According to ML-r2SCAN+U, K$_{2}$Ni$_{2}$Mo$_{3}$O$_{12}$ [#198] has a predicted volume deformation potential of the minimum direct band gap of 1.69 eV.

At the ML-r2SCAN+rVV10 level, orthorhombic AlCl3 [No. 70] shows a predicted volume deformation potential of the minimum direct band gap of 1.22 eV.

At the ML-r2SCAN+rVV10 level, LaAlS$_{3}$ [#36] shows a predicted volume deformation potential of the minimum direct band gap of 2.19 eV.

According to ML-r2SCAN meta-GGA, KRu [P-43n] has a predicted volume deformation potential of the minimum direct band gap of -0.63 eV.

At the ML-r2SCAN meta-GGA level, Li$_{5}$(PO$_{4}$)Se [#1] shows a predicted volume deformation potential of the minimum direct band gap of -4.38 eV.

At the ML-r2SCAN meta-GGA level, RaBaWO$_{5}$ [#2] shows a predicted volume deformation potential of the minimum direct band gap of 0.01 eV.

At the ML-r2SCAN meta-GGA level, SrRuO5 [R-3c] shows a predicted volume deformation potential of the minimum direct band gap of 0.59 eV.

According to ML-r2SCAN meta-GGA, Ag$_{3}$AlI$_{6}$ [#12] has a predicted volume deformation potential of the minimum direct band gap of 0.23 eV.

According to ML-r2SCAN+U, HgFe2F6 [C2/c] has a predicted volume deformation potential of the minimum direct band gap of -0.63 eV.

At the ML-r2SCAN meta-GGA level, Rb$_{2}$PbP$_{4}$O$_{12}$ [#82] shows a predicted volume deformation potential of the minimum direct band gap of -0.87 eV.

At the ML-r2SCAN meta-GGA level, Rh$_{2}$O$_{2}$S [#15] shows a predicted volume deformation potential of the minimum direct band gap of -0.65 eV.

According to ML-r2SCAN meta-GGA, BiLaO$_{3}$ [#15] has a predicted volume deformation potential of the minimum direct band gap of 2.27 eV.